NpK5O6 [C2/m] / ML-r2SCAN shifted to the HSE06 gap / direct optical absorption onset E_onset at 10 μm⁻¹: 4.43 eV